Estimates for ideal, clean interfaces

ML-estimated r²SCAN+rVV10 gives cubic AuZn (110) grown on tetragonal niobium phosphide (103) a work of separation per unit area of 1.98 J/m². ML-estimated r²SCAN+rVV10 gives hexagonal yttrium diboride (10-11) grown on tetragonal niobium phosphide (001) a work of separation per unit area of 3.52 J/m². ML-estimated r²SCAN+rVV10 gives rhombohedral calcium cyanamide (01-12) grown on cubic indium antimonide (110) a work of separation per unit area of 0.32 J/m². ML-estimated r²SCAN+rVV10 gives rhombohedral RbDyS2 (0001) grown on rhombohedral indium monoselenide (0001) a work of separation per unit area of 0.25 J/m². ML-estimated r²SCAN+rVV10 predicts that I-43d Cu15Si4(100) on Im-3m Li(100) has a work of separation per unit area of 2.12 J/m². ML-estimated r²SCAN+rVV10 gives cerium (111) bonded to Al-ended γ-LiAlO2-type lithium aluminate (101) (remark: this method failed a lab check: a work of adhesion's change between two substrates) an interface separation energy of 2.13 J/m². ML-estimated r²SCAN+rVV10 gives cubic cobalt monosilicide (110) grown on cubic zinc telluride (110) (remark: this method failed a lab check: work of separation) a work of separation per unit area of 0.96 J/m². ML-estimated r²SCAN+rVV10 gives tetragonal titanium aluminide (110) grown on cubic niobium nitride (100) a work of separation per unit area of 2.41 J/m². ML-estimated r²SCAN+rVV10 predicts that cubic tantalum nitride (100) grown on tetragonal titanium aluminide (001) has a work of separation per unit area of 4.01 J/m². ML-estimated r²SCAN+rVV10 gives hexagonal molybdenum monocarbide (10-11) grown on monoclinic Bi2Se3O10 (110) (remark: this method failed a lab check: work of separation) a work of separation per unit area of 2.2 J/m². ML-estimated r²SCAN+rVV10 predicts that cubic cobalt disilicide (110) grown on B2 TmTl (110) has a work of separation per unit area of 3.01 J/m². ML-estimated r²SCAN+rVV10 gives cubic LaPd3 (111) grown on cubic niobium monoxide (100) a work of separation per unit area of 2.91 J/m². ML-estimated r²SCAN+rVV10 predicts that L12 ScRh3 (111) grown on hexagonal tungsten carbide (10-10) has a work of separation per unit area of 4.8 J/m². ML-estimated r²SCAN+rVV10 predicts that lead (111) bonded to B-type pentoxide-type tantalum pentoxide (110) (remark: this method failed a lab check: a work of adhesion's change between two substrates) has an interface separation energy of 0.56 J/m². ML-estimated r²SCAN+rVV10 predicts that C49 zirconium disilicide (010) grown on CrB-type tantalum monoboride (111) has a work of separation per unit area of 4.21 J/m². ML-estimated r²SCAN+rVV10 gives Fm-3m Mg2Si(110) on Pnma NdRhO3(100) a work of separation per unit area of 2.97 J/m². ML-estimated r²SCAN+rVV10 gives hexagonal YGa2 (0001) grown on cubic zinc selenide (111)A (remark: this method failed a lab check: work of separation) a work of separation per unit area of 2.01 J/m². ML-estimated r²SCAN+rVV10 gives Ta(110) on TiO2(101) (rutile structure) (remark: this method failed a lab check: a work of adhesion's change between two substrates) an interface separation energy of 2.84 J/m². ML-estimated r²SCAN+rVV10 gives hexagonal titanium diboride (10-11) grown on cubic indium arsenide (110) (remark: this method failed a lab check: work of separation) a work of separation per unit area of 1.58 J/m². ML-estimated r²SCAN+rVV10 gives cubic lanthanum monotelluride (100) grown on tetragonal bismuth oxybromide (001) (remark: this method failed a lab check: work of separation) a work of separation per unit area of 0.46 J/m². ML-estimated r²SCAN+rVV10 predicts that hexagonal LaGa2 (10-12) grown on cubic potassium chloride (100) (remark: this method failed a lab check: work of separation) has a work of separation per unit area of 0.48 J/m². ML-estimated r²SCAN+rVV10 predicts that cubic niobium nitride (100) grown on rhombohedral KTbS2 (10-11) (remark: this method failed a lab check: work of separation) has a work of separation per unit area of 0.74 J/m². ML-estimated r²SCAN+rVV10 gives P4/mmm BaNb7O9(001) on Pnma Nb2C(201) a work of separation per unit area of 2.71 J/m². ML-estimated r²SCAN+rVV10 gives FeB-type titanium monoboride (101) grown on orthorhombic barium chloride (001) (remark: this method failed a lab check: work of separation) a work of separation per unit area of 1.19 J/m².